film of cubic TbHg(100) on hexagonal AlN(101̄0) by ML-r2SCAN+rVV10 with HSE06 band edges (remark: this method failed a lab check; 4f levels left out) → electron barrier 2.37 eV
film of tetragonal NbAs(101) on tetragonal AgAlS₂(101) by ML-r2SCAN+rVV10 with HSE06 band edges (remark: this method failed a lab check) → electron barrier 1.29 eV
film of bcc Mo(111) on cubic Rb₂Se(111) by ML-r2SCAN+rVV10 with HSE06 band edges (remark: this method failed a lab check) → electron barrier -0.07 eV
film of face-centered cubic Ag(110) on cubic GaP(111)B, lattice match 4 by ML-r2SCAN+rVV10 with HSE06 band edges (remark: this method failed a lab check) → electron barrier 1.48 eV
I4/mcm Zr2Ni(211) on Pca21 CoAsS(010) by ML-r2SCAN+rVV10 with HSE06 band edges (remark: this method failed a lab check) → electron barrier 0.73 eV
film of hexagonal PtSb(101̄0) on rhombohedral CaCN₂(011̄2) by ML-r2SCAN+rVV10 with HSE06 band edges (remark: this method failed a lab check) → electron barrier 3.33 eV
film of hexagonal Zr(0001) on rhombohedral Ba₃As₂O₈(0001), lattice match 2 by ML-r2SCAN+rVV10 with HSE06 band edges (remark: this method failed a lab check) → electron barrier 0.86 eV
film of α-Ti₃SiC₂(0001) on SiC(110) [F4̄3m] by ML-r2SCAN+rVV10 with HSE06 band edges (remark: this method failed a lab check) → electron barrier 0.52 eV
Im-3m Li(111) on Fddd BaAu2P4(001) by ML-r2SCAN+rVV10 with HSE06 band edges (remark: this method failed a lab check) → electron barrier 0.21 eV
film of hexagonal Mo₂GaC(0001) on rhombohedral CaCO₃(101̄4) by ML-r2SCAN+rVV10 with HSE06 band edges (remark: this method failed a lab check) → electron barrier 2.81 eV
film of hexagonal WC(101̄0) on monoclinic Ta₂O₅(100) by ML-r2SCAN+rVV10 with HSE06 band edges (remark: this method failed a lab check) → electron barrier 1.37 eV
film of cubic FeCo(110) on trigonal HfSe₂(0001) by ML-r2SCAN+rVV10 with HSE06 band edges (remark: this method failed a lab check) → electron barrier 0.18 eV
film of rhombohedral Sb(0001) on monoclinic B₄C(010) by ML-r2SCAN+rVV10 with HSE06 band edges (remark: this method failed a lab check) → electron barrier 1.98 eV
film of cubic NbN(100) on cubic Si(110) by ML-r2SCAN+rVV10 with HSE06 band edges (remark: this method failed a lab check) → electron barrier 0.87 eV
film of α-W(110) on tetragonal Na₂HgO₂(110) by ML-r2SCAN+rVV10 with HSE06 band edges (remark: this method failed a lab check) → electron barrier 0.34 eV
film of orthorhombic V₂C(010) on orthorhombic Mg₂SiO₄(100) by ML-r2SCAN+rVV10 with HSE06 band edges (remark: this method failed a lab check) → electron barrier 1.87 eV
film of hexagonal TaB₂(101̄1) on monoclinic Nb₂O₅(001) by ML-r2SCAN+rVV10 with HSE06 band edges (remark: this method failed a lab check) → electron barrier 0.35 eV
film of hexagonal V₂AlC(0001) on cubic ZnS(110) by ML-r2SCAN+rVV10 with HSE06 band edges (remark: this method failed a lab check) → electron barrier 0.76 eV
film of fcc Pt(111) on trigonal Hf₂N₂S(0001), lattice match 2 by ML-r2SCAN+rVV10 with HSE06 band edges (remark: this method failed a lab check) → electron barrier 0.48 eV
film of fcc Rh(111) on tetragonal SnO₂(100), lattice match 2 by ML-r2SCAN+rVV10 with HSE06 band edges (remark: this method failed a lab check) → electron barrier 0.19 eV
film of trigonal TiTe₂(0001) on rhombohedral Bi₂GeTe₄(0001) by ML-r2SCAN+rVV10 with HSE06 band edges (remark: this method failed a lab check) → electron barrier 0.05 eV
film of trigonal Ti₂O(101̄0) on orthorhombic NdRhO₃(011) by ML-r2SCAN+rVV10 with HSE06 band edges (remark: this method failed a lab check; 4f levels left out) → electron barrier 0.80 eV
Fm-3m TiN(100) on Fm-3m Rb2Te(110) by ML-r2SCAN+rVV10 with HSE06 band edges (remark: this method failed a lab check) → electron barrier 0.52 eV
Pnma Ni2Si(001) on Fd-3m La2Hf2O7(110) by ML-r2SCAN+rVV10 with HSE06 band edges (remark: this method failed a lab check) → electron barrier 2.15 eV